None of the values below was calculated or measured; each is a machine-learned estimate of what the named method would yield. Some random noise has been added.

Going by ML-predicted HSE06 hybrid DFT, the binding energy of the complex (neutral pair from neutral constituents, positive means attraction) for Si-site As next to Ge-site vanadium in zinc blende Si0.5Ge0.5 (F-43m, alloy with ordered site occupancy) should be 1.2 eV.
Checked the ML-predicted HSE06 hybrid DFT trapping energy (energy released when the neutral cluster binds one more neutral interstitial) for the AsV cluster in diamond cubic silicon (Fd-3m, No. 227) with an interstitial O atom attached and got 1.95 eV.
In the ML-predicted HSE06 hybrid DFT description of the H-Nb pair (H<sub>Ge</sub>–Nb<sub>i</sub>) in diamond-cubic Ge (Fd-3m), the association energy for neutral defects (positive means attraction) is 2.4 eV.
This section concerns a vacant site bordered by one Bi and three Al in substitutional positions in Ge (remark: all defects neutral), whose overall binding energy in ML-predicted HSE06 hybrid DFT is 2.98 eV.
